formula; space group; system; functional; remark; result
Hf2Nb2C3; C2/m; -; ML-DFT-r2SCAN; -; resistivity ρ at 300 K 22.1 μΩ-cm
junction between In0.375Ga0.625As0.8125Sb0.1875 and In0.5625Ga0.4375As on a (001) GaAs substrate; -; -; ML-HSE06 + SOC; this method failed a lab check; VBM of In0.375Ga0.625As0.8125Sb0.1875 relative to In0.5625Ga0.4375As 0.25 eV
hexagonal TaRh3(0001) slab; P63/mmc, No. 194; -; ML-DFT-r2SCAN; -; E_surf 2.57 J/m2
face-centered cubic Au(100) deposited on orthorhombic Ca2SiO4(100); -; -; ML-r2SCAN+rVV10 with HSE06 band edges; this method failed a lab check; n-SBH 3.65 eV
orthorhombic Ta7Si(011) slab; Pmmm, No. 47; -; ML-DFT-r2SCAN; -; E_surf 2.59 J/m2
monoclinic KIn3Cr2V2Cl12(30-1) slab; C2, No. 5; -; ML-DFT-r2SCAN; -; IP 4.92 eV
monoclinic YScPt2Sb2; Pm, No. 6; -; ML-DFT-r2SCAN; -; hole mass 0.289 m₀
orthorhombic PtSi(100) deposited on hexagonal MnTe(11-20); -; -; ML-r2SCAN+rVV10 with HSE06 band edges; this method failed a lab check; n-SBH 0.88 eV
tetragonal La2Mn5Al3; P-4m2, No. 115; -; ML-DFT-r2SCAN; -; formation energy per atom -0.23 eV atom⁻¹
rhombohedral Hf4Se3S5; R3m, No. 160; -; ML-r2SCAN+rVV10; -; rigidity modulus 23.5 GPa
CdZnAsI; Pmma; (001) surface; ML-r2SCAN+rVV10; -; IP 5.53 eV
LaAgTeS; P21/c; Tm on Ag's site; ML-DFT-HSE06; "further charges may be stable; 4f levels left out"; (+/0) thermodynamic transition level above the valence band edge 1.34 eV
Ba3Cd on amorphous Al2O3; -; -; ML-DFT-r2SCAN; a learned potential made the glass; W_sep (unrelaxed) 2.36 J/m2
1L HfS2 supported on Tl(10-10); -; -; ML-r2SCAN+rVV10; -; Wad (unrelaxed) 0.50 J/m2
monoclinic Hf4Ni2InAl; P2/c, No. 13; -; ML-DFT-r2SCAN; -; free-carrier plasma frequency 2.44 eV
junction between In0.3125Al0.6875As0.75P0.25 and Al0.75Ga0.25As0.625Sb0.375 on a (110) ZnSe substrate; -; -; ML-HSE06 + SOC; this method failed a lab check; CBM of Al0.75Ga0.25As0.625Sb0.375 relative to In0.3125Al0.6875As0.75P0.25 -0.03 eV
Cd(0001) on NaTaO3(010) (orthorhombic perovskite structure); -; -; ML-r2SCAN+rVV10 with HSE06 band edges; -; n-SBH 0.46 eV
Fd-3m LaRu2(110) on Fm-3m Rb2O(111); -; -; ML-r2SCAN+rVV10; this method failed a lab check; work of separation (WoS) 0.92 J/m2
Co3InSn5; C2/m; -; ML-DFT-r2SCAN; -; formation energy per atom 0.11 eV atom⁻¹
orthorhombic MgPt2Sn2(001) slab; Pmmm, No. 47; -; ML-DFT-r2SCAN; -; E_surf 0.87 J/m2
monoclinic Ag3PuF7; Cm, No. 8; -; ML-DFT-r2SCAN; -; effective mass of electrons 31 m₀
trigonal MgScTa2N4(20-21) slab; P-3m1, No. 164; -; ML-RPBE; -; DFT-RPBE adsorption energy E_ads of S -2.60 eV
hexagonal SrLaSi4N7(10-13) slab; P63mc, No. 186; -; ML-DFT-r2SCAN; -; IP 4.28 eV
tetragonal Sr2Nb5O9(001) on trigonal SiO2(01-11); -; -; ML-r2SCAN+rVV10; this method failed a lab check; work of separation (WoS) 1.83 J/m2